Machine-learning estimates, not calculations

We ran surrogate r²SCAN+rVV10 on an I-42d CuInSe2(101)/P4_2/mnm GeO2(110) stack and found that its work of separation is 0.89 J/m².
We ran surrogate r²SCAN+rVV10 on a P6_3/mmc Re(10-10)/I4_1/amd TiO2(112) stack (remark: this method failed a lab check: work of separation) and found that its work of separation is 1.61 J/m².
We ran surrogate r²SCAN+rVV10 on a Fm-3m LiF(100)/F-43m ZnS(100) stack and found that its work of separation is 0.41 J/m².
We ran surrogate r²SCAN+rVV10 on a Cmcm TiSi2(021)/Fm-3m Rh(110) stack and found that its work of separation is 5.38 J/m².
When a Fm-3m Cu(111)/Fm-3m Mg2Si(110) stack is calculated with surrogate r²SCAN+rVV10 (remark: this method failed a lab check: work of separation), the work of separation is 2.3 J/m².
When a Cmcm Fe3Al2Si4(001)/Pnma CuSbS2(001) stack is calculated with surrogate r²SCAN+rVV10 (remark: this method failed a lab check: work of separation), the work of separation is 1.92 J/m².
When C40-structured TaSi2(10−11) with an Ag(001) overlayer is calculated with surrogate r²SCAN+rVV10 (remark: this method has passed no lab check, and failed one on pairs that react), the work of separation is 2.26 J/m².
When a Fm-3m Yb(111)/P4_12_12 SiO2(101) stack is calculated with surrogate r²SCAN+rVV10 (remark: this method failed a lab check: work of separation), the work of separation is 2.94 J/m².
We ran surrogate r²SCAN+rVV10 on a R-3m Bi(01-12)/Pm-3m Ca3SnO(110) stack (remark: this method failed a lab check: work of separation) and found that its work of separation is 1.1 J/m².
When Fm-3m Al(111) on P4/nmm LaSF(001) is calculated with surrogate r²SCAN+rVV10 (remark: this method failed a lab check: work of separation), the work of separation is 0.73 J/m².
When a Pm-3m FeRh(100)/R-3m KBiS2(10-14) stack is calculated with surrogate r²SCAN+rVV10 (remark: this method failed a lab check: work of separation), the work of separation is 2.69 J/m².
When Pm-3m ZrRu(100) on P6/mmm YB2(10-11) is calculated with surrogate r²SCAN+rVV10, the work of separation is 3.88 J/m².
When an Im-3m Nb(110)/Pnnm CaBr2(110) stack is calculated with surrogate r²SCAN+rVV10 (remark: this method failed a lab check: work of separation), the work of separation is 0.56 J/m².
When a P-31m Li2ZrF6(10-11)/P-3m1 MgBr2(0001) stack is calculated with surrogate r²SCAN+rVV10, the work of separation is 0.15 J/m².
We ran surrogate r²SCAN+rVV10 on an I4/mcm Nb5Ge3(211)/Fm-3m SrO(100) stack (remark: this method failed a lab check: work of separation) and found that its work of separation is 1.19 J/m².
When P63/mmc Ti2GaN(0001) on Pm-3m VRh3(111) is calculated with surrogate r²SCAN+rVV10, the work of separation is 5.44 J/m².
We ran surrogate r²SCAN+rVV10 on Pm-3m LiTl(110) on Pm-3m ScAl3(110) and found that its work of separation is 1.51 J/m².
When a Pm-3m NbO(100)/P6_3/mmc MoTe2(0001) stack is calculated with surrogate r²SCAN+rVV10 (remark: this method failed a lab check: work of separation), the work of separation is 1.33 J/m².
We ran surrogate r²SCAN+rVV10 on an I4/mcm Ta2B(101)/F-43m ScAuSn(110) stack (remark: this method failed a lab check: work of separation) and found that its work of separation is 3.24 J/m².
We ran surrogate r²SCAN+rVV10 on a Pnnm CaCl2(010)/Pm-3m CsPbBr3(100) stack and found that its work of separation is 0.45 J/m².
When R3m BaTiO3(11-20) on Pbcm CaNb2O4(100) is calculated with surrogate r²SCAN+rVV10, the work of separation is 1.05 J/m².
We ran surrogate r²SCAN+rVV10 on a Pm-3m Ca3SnO(100)/Fm-3m PbTe(110) stack and found that its work of separation is 0.75 J/m².
When P63/mcm Hf5Si3(0001) on Fm-3m BaF2(111) is calculated with surrogate r²SCAN+rVV10 (remark: this method failed a lab check: work of separation), the work of separation is 1.56 J/m².
We ran surrogate r²SCAN+rVV10 on a P4/nmm HfSiS(001)/Pm-3m ScPd3(110) stack and found that its work of separation is 1.62 J/m².